formula	space group	system	method	remark	result
bismuth aluminum selenide (BiAl₂Se₄)	P4/nnc, No. 126	fluorine at the selenium position, in the growth that favours it most	ML-r²SCAN+rVV10 with HSE06 band edges	further charges may be stable	formation energy with Fermi level in mid gap 1.37 eV
CuVO3	R-3	N on O's site	ML-r²SCAN with HSE06 band edges	further charges may be stable	transition level above valence band (0/-1) 0.25 eV
SiWVB₆	R3m, No. 160	-	ML-r²SCAN	-	shear modulus 198 GPa
Na₂AsI₅	C2, No. 5	(001) surface	ML-r²SCAN+rVV10	-	ionization energy 6.32 eV
yttrium gallium selenide (Y₃GaSe₆)	Cmc2₁, No. 36	antisite gallium on the selenium sublattice	ML-DD-RSH-CAM	further charges may be stable	transition level above valence band (+1/0) 1.94 eV
RaMgCl4	Cmc21	at 300 K	ML-r²SCAN	-	isotopically pure lattice thermal conductivity 0.74 W/(m K)
a-HfO₂–La₂O₃–BaO–TiO₂ (60.4 mol% HfO₂, 9.9 mol% La₂O₃, 15.4 mol% BaO, 14.3 mol% TiO₂)	-	-	ML-r²SCAN with HSE06's shift	a learned potential made the glass; this method failed a lab check	predicted Tauc gap 4.66 eV
Ca3Sn2Zn3	Cmcm	(010) surface	ML-r²SCAN	-	work function 2.87 eV
a-Si₀.₆₆Nb₀.₃₄O₀.₃₄N₁.₂₂	-	-	ML-r²SCAN+rVV10	a learned potential made the glass	formation energy -1.45 eV/atom
Y-Mg-Ni compound YMg₄Ni₂	P4₂/mnm, No. 136	-	ML-r²SCAN	-	bulk modulus 63 GPa
Li2Zn5RuMo16O56	P1	temperature: 300	ML-r²SCAN	-	mean lattice thermal conductivity with one isotope of each element at 300 K by the Boltzmann equation in r2SCAN 0.91 W/(m K)
AlSbO₄ (aluminium antimonate)	I4₁md, No. 109	bromine at the oxygen position	ML-HSE	further charges may be stable	transition level above valence band (+1/0) 3.47 eV
Pd-Os-In compound Pd₃Os₂In₃	P6̄2m, No. 189	-	ML-r²SCAN	-	plasma frequency 3.80 eV
Rb3ReO5	P2/c	F on Rb's site	ML-DD-RSH-CAM	further charges may be stable	transition level above valence band (+1/0) 3.21 eV
copper palladium selenide (Cu₄Pd₂Se₅)	R3̄m, No. 166	-	ML-r²SCAN+rVV10	-	formation energy -0.18 eV per atom
scandium magnesium indium telluride (ScMgInTe₄)	I4̄, No. 82	-	ML-DD-r²SCANH with spin-orbit coupling	-	predicted band gap 2.38 eV